Task: estimate the ML-r2SCAN+rVV10 result for B₂O₆Te [R3̄, #148] (remark: without LO-TO splitting).
Answer: ω_max(Γ) 1381 cm-1

Q: What does an ML model of the study of a defect (r2SCAN, against HSE06's band edges) give for Sr_Ag in Ag₂H₂O₇P₂ [Fddd, #70] (remark: further charges may be stable)?
A: The defect formation energy (DFE) with EF at the center of the band gap, under defect-favoring growth conditions is 1.55 eV.

Task: estimate the ML-r²SCAN result for Ba3Ta3SbO13 [P4/mmm] (remark: without LO-TO splitting).
Answer: ω_max(Γ) 875 cm-1

Q: What does ML-r²SCAN give for O₆SrTi₂Zn [C2/c, #15]?
A: The estimated electronic band gap is 3.96 eV.